Learned estimates of DFT results for real and hypothetical materials (not calculations).

- tetragonal strontium lead molybdenum oxide SrPbMo2O8 (I-4m2, No. 119): ML-r2SCAN effective mass of electrons 1.44 m₀